Sc4Co3In (P4/mmm) / ML-r²SCAN / d ln M/d ln V: 1.33
Mg2 O6 Sb1 V1 (R3) / ML-r²SCAN / d ln M/d ln V: 0.12
NiAu2Zn (I4/mmm) / ML-r²SCAN / d ln M/d ln V: 5.95
intermetallic Zr4CoRh (C2/c) / ML-r²SCAN / d ln M/d ln V: 5.71
intermetallic Sc2Mo (P4/nmm) / ML-r²SCAN / d ln M/d ln V: 0.39
PdAu2Cu (P4/mmm) / ML-r²SCAN / d ln M/d ln V: 2.46
B16 Mg1 Mo20 V3 (P4/m) / ML-r²SCAN / d ln M/d ln V: 8.29
TaVMoAg (Pc) / ML-r²SCAN / d ln M/d ln V: 7.11
yttrium manganese germanide (YMn2Ge2) (I4/mmm) / ML-r²SCAN / d ln M/d ln V: 0.77
Ba1 Mo1 O8 P2 (P-3) / ML-r²SCAN+U / d ln M/d ln V: 0.03
Fe1 Sb1 Se6 Zr1 (P4_2nm) / ML-r²SCAN+U / d ln M/d ln V: 0.30
magnesium cobalt iridium silicide (MgCoIrSi) (Pm) / ML-r²SCAN / d ln M/d ln V: 3.65
intermetallic FeIr4ZnAl2 (P4/mmm) / ML-r²SCAN / d ln M/d ln V: 0.32
intermetallic Sr29Ga8Cu3 (Ibam) / ML-r²SCAN / d ln M/d ln V: 0.65
Nb4V2Ni5Ru5Pb2 (P31m) / ML-r²SCAN / d ln M/d ln V: 4.78
intermetallic Ag4CuCa5 (I4/m) / ML-r²SCAN / d ln M/d ln V: 0.55
Al2 Fe1 Mn2 O7 Pr6 (Pm-3m) / ML-r²SCAN (remark: 4f moments left out) / d ln M/d ln V: 0.48
Li3Ca3Ni4N4 (Immm) / ML-r²SCAN / d ln M/d ln V: 1.13
intermetallic LaCuMo3 (I4mm) / ML-r²SCAN / d ln M/d ln V: 5.26
manganese rhodium sulfide (Mn4RhS8) (R-3m) / ML-r²SCAN / d ln M/d ln V: 0.58
sodium molybdenum fluoride (Na2MoF6) (P4_2/mnm) / ML-r²SCAN+U / d ln M/d ln V: 0.01
chromium boride (Cr5B) (Pmmn) / ML-r²SCAN / d ln M/d ln V: 2.74
yttrium iron tin carbide (Y21Fe8Sn7C12) (Fm-3m) / ML-r²SCAN / d ln M/d ln V: 1.48
yttrium tantalum manganese silicide (Y2Ta5Mn5Si4) (C2/m) / ML-r²SCAN / d ln M/d ln V: 1.87